Surrogate-model predictions (not calculations).

- CaMg3SiN4 in I41/a: ML-r²SCANh high-frequency dielectric constant ε$_∞$ 4.45
- HfS$_2$(0001) [P$\bar{3}$m1] deposited on SrS$_2$(112) [I4/mcm], lattice match 3: ML-r²SCAN+rVV10 with HSE06 band edges valence band step from SrS$_2$ to HfS$_2$ -1.40 eV
- stack of two Ni$_2$AsTe$_2$ monolayers: ML-r²SCAN+rVV10 (remark: this method failed a lab check) work of adhesion (W$_{ad}$) 0.379 J m⁻²
- Im-3m Cs(110) on Fm-3m Cu(111), fit 2: ML-r²SCAN+rVV10 (remark: this method failed a lab check) ideal work of separation (W$_{sep}$) 1.05 J m⁻²
- Pd2CdAl in Fm-3m: ML-r²SCAN shear elastic modulus 32.8 GPa
- MgO$_2$H$_2$(0001) [P$\bar{3}$m1] with a Ta$_5$B$_6$(010) [Cmmm] overlayer, lattice match 2: ML-r²SCAN+rVV10 (remark: this method failed a lab check) ideal work of separation (W$_{sep}$) 0.62 J m⁻²
- Al6Ag6IrSe9S2 in C2, Al vacancy: ML-HSE (remark: further charges may be stable) (0/-) CTL above the VBM 0.47 eV
- W2Rh9Zn in P4/mmm: ML-MS2 formation energy -0.26 eV per atom
- monolayer WSSe (S side down) on Al(110): ML-r²SCAN+rVV10 with HSE06 band edges (remark: this method failed a lab check) Φ$_{Bn}$ 0.31 eV
- Sr$_3$CrN$_4$ in Pmn2$_1$, vacant Cr site (Va$_{\mathrm{Cr}}$), under the most favorable growth conditions for the defect: ML-r²SCAN with HSE06 band edges (remark: further charges may be stable) defect formation energy with E$_F$ halfway between the VBM and CBM 3.27 eV
- a-SiO$_2$/a-HfO$_2$ interface with Ga–Ac oxide interlayer (cation ratio 75:25): ML-r²SCAN (remark: a learned potential made the glass; this method failed a lab check; the HfO2 is largely crystalline) V$_{th}$ shift -0.159 V
- a-SiO$_2$–P$_2$O$_5$–K$_2$O (83 mol% SiO$_2$, 9.4 mol% P$_2$O$_5$, 7.6 mol% K$_2$O): ML-r²SCAN+rVV10 (remark: a learned potential made the glass) formation energy per atom (E$_{form}$) -2.81 eV per atom
- NaIrRuS$_6$Cl$_8$ in R$\bar{3}$c: ML-r²SCAN+rVV10 κ$_L$ (avg., isotopically pure, 300 K, r2SCAN-BTE) 0.89 W/mK
- Si$_{1-x}$Ge$_x$ (x = 0.75)/Si$_{0.21875}$Ge$_{0.6875}$Sn$_{0.09375}$ heterojunction, coherently strained to (110)-oriented Ge: ML-HSE06+SOC (remark: this method failed a lab check) valence band step from Si$_{0.21875}$Ge$_{0.6875}$Sn$_{0.09375}$ to Si$_{0.25}$Ge$_{0.75}$ -0.16 eV
- Sc$_5$Ir$_3$ in P6$_3$/mcm: ML-GGA-PBEsol formation energy -0.83 eV per atom
- MgTa$_2$O$_6$ in Pmn2$_1$: ML-r²SCAN shear elastic modulus 88 GPa